Machine-learning estimates, not calculations

monoclinic HfO2, Re at a site normally held by Hf next to C occupying one O site by surrogate HSE06 => complex binding energy for total charge +1 2.4 eV